# Surrogate-model predictions

With ML-r2SCANh, we obtain for Be5Si2Te3Se6 (P-1) (remark: without LO-TO splitting) a maximum zone-center phonon frequency (no LO-TO splitting) of 583 cm-1. With ML-r2SCAN+rVV10, we obtain for magnesium hydroxide (P-3m1) (remark: without LO-TO splitting) a maximum zone-center phonon frequency (no LO-TO splitting) of 3775 cm-1. Calculations on KHf2GeTe2 (P4/nmm) with ML-r2SCAN+rVV10 (remark: without LO-TO splitting) yield a maximum zone-center phonon frequency (no LO-TO splitting) of 227 cm-1. With ML-r2SCAN, we obtain for Gd3LuPa4O16 (P-4m2) (remark: without LO-TO splitting) a maximum zone-center phonon frequency (no LO-TO splitting) of 649 cm-1. Calculations on europium manganite (P6_3/mmc) with ML-r2SCAN+U (remark: without LO-TO splitting) yield a maximum zone-center phonon frequency (no LO-TO splitting) of 669 cm-1. With ML-r2SCAN, we obtain for KSc3Ta2W2O16 (P2/c) (remark: without LO-TO splitting) a maximum zone-center phonon frequency (no LO-TO splitting) of 926 cm-1. With ML-r2SCAN, we obtain for Ir(OH)3 (P2_12_12_1) (remark: without LO-TO splitting) a maximum zone-center phonon frequency (no LO-TO splitting) of 3249 cm-1. With ML-r2SCAN, we obtain for Sr3YRhO6 (R-3c) (remark: without LO-TO splitting) a maximum zone-center phonon frequency (no LO-TO splitting) of 579 cm-1.